Values estimated by a neural network:

| crystal | symmetry | case | functional | ΔH_sol (elemental solute reference) [eV] |
|---|---|---|---|---|
| Ti | P63/mmc | dilute Pb solute | ML-DFT-r2SCAN | -0.45 |